Machine-learning estimates, not calculations

Formula	Functional	Remark	Result
ScPO4(100) with a Pb(001) overlayer	ML-r2SCAN+rVV10	this method failed a lab check: a work of adhesion's change between two substrates	interface separation energy 0.4 J/m^2
P-6m2 WN(10-10) covered by P-6m2 MoC(11-20)	ML-r2SCAN+rVV10	-	work of separation per unit area 3.3 J/m^2
P4_2/mnm TaO2(100) covered by Fm-3m Cu(110)	ML-r2SCAN+rVV10	-	work of separation per unit area 0.8 J/m^2
Fm-3m GeTe(111) covered by P6_3mc CdSe(0001)B	ML-r2SCAN+rVV10	-	work of separation per unit area 0.9 J/m^2
C2/c BiVO4(010) on R-3m NaHF2(01-12)	ML-r2SCAN+rVV10	-	work of separation per unit area 0.5 J/m^2
P63/mmc Nb4AlC3(0001) on I4/mmm NbGa3(001)	ML-r2SCAN+rVV10	-	work of separation per unit area 4.3 J/m^2
Ta3N5(110) with a CoAl(110) overlayer	ML-r2SCAN+rVV10	this method failed its lab check	interface separation energy 1.9 J/m^2
Fm-3m ZrN(100) covered by I4/mcm Hf2Si(001)	ML-r2SCAN+rVV10	-	work of separation per unit area 3.3 J/m^2
Pnnm RuP2(010) covered by P-62m TaN(10-10)	ML-r2SCAN+rVV10	this method failed a lab check: work of separation	work of separation per unit area 3.9 J/m^2
P4/mmm Sr2Nb5O9(001) covered by P6_3/mmc Pt2B(0001)	ML-r2SCAN+rVV10	-	work of separation per unit area 2 J/m^2
P-4m2 AlInAs2(100) [zincblende (110)] covered by Fddd TiSi2(001)	ML-r2SCAN+rVV10	this method failed a lab check: work of separation	work of separation per unit area 1.5 J/m^2
P6/mmm YB2(11-20) covered by Pnma Co2Si(101)	ML-r2SCAN+rVV10	-	work of separation per unit area 3.9 J/m^2
Pm-3m SrTiO3(100) covered by Fm-3m Ag(111)	ML-r2SCAN+rVV10	this method failed a lab check: work of separation	work of separation per unit area 0.9 J/m^2
P2_13 RuGe(100) covered by I4/mcm Mo5Si3(100)	ML-r2SCAN+rVV10	this method failed a lab check: work of separation	work of separation per unit area 4.2 J/m^2
I4/mcm Ta5Si3(110) on P63/mmc Ru(0001)	ML-r2SCAN+rVV10	-	work of separation per unit area 5 J/m^2
F-43m BN(110) on Fdd2 PdF4(110)	ML-r2SCAN+rVV10	-	work of separation per unit area 1.1 J/m^2
I4/mmm TiH2(101) covered by P6/mmm TaB2(10-11)	ML-r2SCAN+rVV10	-	work of separation per unit area 2.6 J/m^2
P4/nmm AgLaOS(001) covered by Ccce AuSn4(010)	ML-r2SCAN+rVV10	this method failed a lab check: work of separation	work of separation per unit area 1.2 J/m^2
Pm-3m HfIr3(110) on F-43m BeTe(110)	ML-r2SCAN+rVV10	this method failed a lab check: work of separation	work of separation per unit area 2.7 J/m^2
Fm-3m KCl(100) covered by P6/mmm YSi2(10-10)	ML-r2SCAN+rVV10	this method failed a lab check: work of separation	work of separation per unit area 0.2 J/m^2
Si-terminated Mo3Si(110) with a Pd(001) overlayer	ML-r2SCAN+rVV10	this method has passed no lab check, and failed one on pairs that react	interface separation energy 4.3 J/m^2
Fm-3m GeTe(110) covered by Fd-3m ZrMo2(110)	ML-r2SCAN+rVV10	this method failed a lab check: work of separation	work of separation per unit area 3.2 J/m^2
P4/mmm Ba2Nb5O9(001) covered by Cmcm YGe3(001)	ML-r2SCAN+rVV10	-	work of separation per unit area 1.1 J/m^2
I4/mmm La2O2Te(101) on Cmcm BaZnOS(110)	ML-r2SCAN+rVV10	-	work of separation per unit area 1.3 J/m^2
P6_3/m Nb3S4(10-10) covered by Im-3m Li(100)	ML-r2SCAN+rVV10	-	work of separation per unit area 1.6 J/m^2
R-3 Pd20Te7(11-20) covered by Pnma Ni2Ge(100)	ML-r2SCAN+rVV10	-	work of separation per unit area 2.6 J/m^2
P-3m1 MgI2(0001) covered by Pm-3m PrCd(111)	ML-r2SCAN+rVV10	this method failed a lab check: work of separation	work of separation per unit area 0.4 J/m^2
Im-3m W(110) on I4/mmm Pa(101)	ML-r2SCAN+rVV10	-	work of separation per unit area 4.7 J/m^2
R-3m Bi2Te3(0001) covered by Pm-3m YZn(111)	ML-r2SCAN+rVV10	this method failed a lab check: work of separation	work of separation per unit area 2.2 J/m^2
Fm-3m Cu(110) on Pm-3m SrTl(100)	ML-r2SCAN+rVV10	-	work of separation per unit area 2.1 J/m^2
P4/mmm TaRu(101) on C2/m TiO(20-1)	ML-r2SCAN+rVV10	-	work of separation per unit area 3.4 J/m^2
Pca2_1 HfO2(100) covered by Fd-3m MgCu2(100)	ML-r2SCAN+rVV10	this method failed a lab check: work of separation	work of separation per unit area 1.6 J/m^2